Predictions of a model fitted to DFT for known or invented materials

ML-r²SCAN run on La₃MgFe₂ [P-3m1, no. 164] finished: bare plasma frequency ωpl = 2.56 eV
ML-r2SCAN with HSE06 band edges run on BaSb2B2O7 [R32], Sb on Ba's site, in the growth that favours it most (remark: further charges may be stable) finished: defect formation energy at mid-gap = 2.05 eV
ML-r²SCAN run on face-centered tetragonal indium metal, Ni in dilute solid solution finished: heat of solution with respect to the pure elemental solute = 0.95 eV
ML-r2SCAN+rVV10 run on BaHgF₄ [Cmc2₁, no. 36], (041)-oriented surface finished: γ_surf = 0.52 J/m²
ML-r²SCAN run on MgAl₂In₄Sn₂O₁₄ [P4/mmm, no. 123] finished: electronic contribution to the dielectric constant from r2SCAN = 3.92
ML-r2SCAN with HSE06 band edges run on yttrium(III) oxide [Pnma, no. 62], Y interstitial, Δμ at the growth limit of lowest defect ΔHf (remark: further charges may be stable) finished: defect formation energy at mid-gap = 0.87 eV
ML-r2SCAN+rVV10 run on non-crystalline hafnium zirconium oxynitride (Hf₀.₅₆Zr₀.₄₄O₁.₃₅₇N₀.₄₂₉) (remark: a learned potential made the glass) finished: volumetric mass density = 7.96 g/cc
ML-DD-RSH-CAM run on Y3O4Br [Cmcm], Te on Br's site (remark: further charges may be stable) finished: charge-state transition level (-/0) referenced to the VBM = 3.20 eV